Estimates, from a fitted model

# ML-estimated elastic constant C11 [GPa]; ML-estimated bulk modulus K [GPa]; ML-estimated highest optical phonon frequency [THz]; ML-estimated melting point [K]
ordered K0.5Cs0.5Cl 38 17.1 4.32 920
CsBa2FeCl2F5 73 38.9 13.5 1100
K2AgBiCl6 40 25.4 8.39 710
Cd2BiPd8 [P4/mmm] 190 141 6.10 1400
DyNb2Ru10 350 246 7.77 2100
HoPdC 230 143 25.2 1900
Sb4.93Te2.07Mo3 180 106 7.77 1500
KCl0.79Br0.21 39 17.6 4.73 1000
TbTiTl3S5 64 35.4 11.4 1100
MnCl 49 25.6 7.92 930
NaCl0.85Cu0.15 43 24.3 6.34 840
Mn2.43Fe0.47Ca0.12Al1.98Si0.6Ge2.4O12 [#230] 280 175 28.1 1700
CuAs2O6 280 122 24.9 1200
KZr2F9 80 29.8 19.4 920
Mo3Sb6.75Lu0.25 180 113 7.72 1500
Y4Bi4Br2O11 150 75 18.0 1600
La3InAu2C3 140 84 24.5 1600
Fe0.9Ni0.1 200 146 9.43 1600
CrZnC 280 168 20.5 1600
MnAlRh2 250 190 9.51 1900
Cr0.3Mn0.7 180 126 9.48 1500
Li3Sb2Ru2 130 73 12.7 1200
Li2Cd7Ge4 80 57 7.51 700
Ho2Sn2S7 110 71 10.6 1400